Formula; Space group; Case; Method; Result
Mg6In6NiW4S23; P-1, #2; -; ML-r²SCAN; hole mass 3.5 m_e
Ti (titanium); P63/mmc, #194; dilute La impurity; ML-r²SCAN; heat of solution from its element 1.86 eV
Y2ZrS5; Pnma, #62; -; ML-r²SCAN; electronic permittivity 8.2
RbBa2LaHf4O12; Cc, #9; -; ML-evGW0; predicted band gap 6.08 eV